Estimated by a model fitted to DFT

{"formula": "Ba2BiSbO6(11-20) on top of MnO2(100)", "xc": "ML-r²SCAN+rVV10", "work of separation (WoS) [J/m2]": 1.46}
{"formula": "Cu(001)/rutile-structured SiO2(100)", "xc": "ML-r²SCAN+rVV10", "remark": "this method failed a lab check: a work of adhesion's change between two substrates", "interfacial cleavage energy [J/m2]": 0.46}
{"formula": "Zr2Si(001) on top of V(100)", "xc": "ML-r²SCAN+rVV10", "work of separation (WoS) [J/m2]": 4.64}
{"formula": "P63/mmc Nd(0001) on Fm-3m La(100)", "xc": "ML-r²SCAN+rVV10", "work of separation (WoS) [J/m2]": 1.7}
{"formula": "La2GeI2(0001) on top of trigonal La2O3(0001)", "xc": "ML-r²SCAN+rVV10", "work of separation (WoS) [J/m2]": 0.26}
{"formula": "Ni3Ge(100) on top of MnIr(112)", "xc": "ML-r²SCAN+rVV10", "work of separation (WoS) [J/m2]": 4.56}
{"formula": "NbAs(001) on top of NiSb(10-10)", "xc": "ML-r²SCAN+rVV10", "work of separation (WoS) [J/m2]": 2.66}
{"formula": "Ru5Si3(010) on top of TaRu(111)", "xc": "ML-r²SCAN+rVV10", "work of separation (WoS) [J/m2]": 5.63}
{"formula": "YSi(010) on top of SiGe(110)", "xc": "ML-r²SCAN+rVV10", "remark": "this method failed a lab check: work of separation", "work of separation (WoS) [J/m2]": 2.09}
{"formula": "SrRuO3(100) on top of CuGaSe2(110)", "xc": "ML-r²SCAN+rVV10", "remark": "this method failed a lab check: work of separation", "work of separation (WoS) [J/m2]": 1.37}
{"formula": "NiS(10-11) on top of Mo3Si(100)", "xc": "ML-r²SCAN+rVV10", "work of separation (WoS) [J/m2]": 3.42}
{"formula": "Ir(100) on top of TiSb2(112)", "xc": "ML-r²SCAN+rVV10", "work of separation (WoS) [J/m2]": 4.2}
{"formula": "ScPd3(111) on top of Al5C3N(0001)", "xc": "ML-r²SCAN+rVV10", "remark": "this method failed a lab check: work of separation", "work of separation (WoS) [J/m2]": 1.86}
{"formula": "Ca(100) on top of ZrSi2(010)", "xc": "ML-r²SCAN+rVV10", "work of separation (WoS) [J/m2]": 2.32}
{"formula": "NbRh3(111) on top of hexagonal MoTe2(0001)", "xc": "ML-r²SCAN+rVV10", "remark": "this method failed a lab check: work of separation", "work of separation (WoS) [J/m2]": 1.68}
{"formula": "YPd3(110) on top of SrTl(110)", "xc": "ML-r²SCAN+rVV10", "work of separation (WoS) [J/m2]": 2.83}
{"formula": "NbGe2(10-10) on top of AgYTe2(100)", "xc": "ML-r²SCAN+rVV10", "remark": "this method failed a lab check: work of separation", "work of separation (WoS) [J/m2]": 1.12}
{"formula": "PtCoO2(0001) on top of ScB2(11-20)", "xc": "ML-r²SCAN+rVV10", "work of separation (WoS) [J/m2]": 6.3}
{"formula": "Ce(001)/La2SiO5(100)", "xc": "ML-r²SCAN+rVV10", "remark": "this method failed a lab check: a work of adhesion's change between two substrates", "interfacial cleavage energy [J/m2]": 1.22}
{"formula": "Cu(100) on top of Sr4As2O(001)", "xc": "ML-r²SCAN+rVV10", "remark": "this method failed a lab check: work of separation", "work of separation (WoS) [J/m2]": 1.24}
{"formula": "P63mc MoN(10-10) on Fm-3m NdS(100)", "xc": "ML-r²SCAN+rVV10", "work of separation (WoS) [J/m2]": 2.18}
{"formula": "I4/mmm TiGa3(112) on P-3m1 Sb2Te(0001)", "xc": "ML-r²SCAN+rVV10", "work of separation (WoS) [J/m2]": 0.91}
{"formula": "Fm-3m Pt(110) on I4/mmm ZrAl3(101)", "xc": "ML-r²SCAN+rVV10", "work of separation (WoS) [J/m2]": 5.71}
{"formula": "MgAl2O4(100) on top of AgCuS(010)", "xc": "ML-r²SCAN+rVV10", "work of separation (WoS) [J/m2]": 1.43}
{"formula": "I4/m Nb5Se4(110) on P42/mnm TaO2(100)", "xc": "ML-r²SCAN+rVV10", "work of separation (WoS) [J/m2]": 0.69}
{"formula": "LaBi(100) on top of CaTe(100)", "xc": "ML-r²SCAN+rVV10", "remark": "this method failed a lab check: work of separation", "work of separation (WoS) [J/m2]": 0.99}
{"formula": "ThNi2(10-10) on top of LuNiSb(100)", "xc": "ML-r²SCAN+rVV10", "remark": "this method failed a lab check: work of separation", "work of separation (WoS) [J/m2]": 3.08}
{"formula": "PtSi(100) on top of Ni5Ge3(100)", "xc": "ML-r²SCAN+rVV10", "work of separation (WoS) [J/m2]": 3.69}
{"formula": "IrGe4(10-11) on top of NbC(100)", "xc": "ML-r²SCAN+rVV10", "work of separation (WoS) [J/m2]": 1.8}
{"formula": "Fm-3m Co2FeAl(110) on P4132 Ta3Al2C(110)", "xc": "ML-r²SCAN+rVV10", "work of separation (WoS) [J/m2]": 3.82}
{"formula": "PtTe2(0001) on top of ScTe(10-13)", "xc": "ML-r²SCAN+rVV10", "work of separation (WoS) [J/m2]": 1.42}
{"formula": "CoAl(110) on Mo-ended SrMoO3(001) (cubic perovskite structure)", "xc": "ML-r²SCAN+rVV10", "remark": "this method has passed no lab check, and failed one on pairs that react", "interfacial cleavage energy [J/m2]": 2.22}